Machine-learning estimates for real and hypothetical materials:

Calculations on LiSnIF2 in Cm with ML-r²SCAN+rVV10 yield an energy offset of the second conduction band from the first of 0.86 eV.
With ML-r²SCAN, we obtain for CsCuSiS4 in I4/mcm an energy offset of the second conduction band from the first of 0.23 eV.
With ML-r²SCAN+rVV10, we obtain for antimony(III) oxyfluoride in #33 an energy offset of the second conduction band from the first of 0.09 eV.
Calculations on KGeSbTe3 in #11 with ML-r²SCAN+rVV10 yield an energy offset of the second conduction band from the first of 0.27 eV.
Calculations on CaSnS2 in P21/m with ML-r²SCAN+rVV10 yield an energy offset of the second conduction band from the first of 0.28 eV.
With ML-r²SCAN+rVV10, we obtain for K4Sr4TeSe3Br4 in #44 an energy offset of the second conduction band from the first of 0.23 eV.
With ML-r²SCAN+rVV10, we obtain for HgBeF4 in #62 an energy offset of the second conduction band from the first of 1.43 eV.
With ML-r²SCAN, we obtain for La9Ta3Re2S9O16 in #33 an energy offset of the second conduction band from the first of 0.00 eV.
With ML-r²SCAN, we obtain for As3O3Np in #148 an energy offset of the second conduction band from the first of 0.17 eV.
Calculations on Pt2La2O7 in C2/c with ML-r²SCAN yield an energy offset of the second conduction band from the first of 0.12 eV.
Calculations on NaMgBr2Cl in #2 with ML-r²SCAN+rVV10 yield an energy offset of the second conduction band from the first of 1.25 eV.
With ML-r²SCAN, we obtain for Cs2PdSnF8 in #2 an energy offset of the second conduction band from the first of 1.94 eV.
With ML-r²SCAN+rVV10, we obtain for LaBi3O6 in #165 an energy offset of the second conduction band from the first of 0.32 eV.
Calculations on CdThV2O8 in #119 with ML-r²SCAN yield an energy offset of the second conduction band from the first of 0.36 eV.
Calculations on NaBiMo2O8 in I-4 with ML-r²SCAN+rVV10 yield an energy offset of the second conduction band from the first of 0.37 eV.
Calculations on Sc(NO3)3 in #14 with ML-r²SCAN+rVV10 yield an energy offset of the second conduction band from the first of 0.02 eV.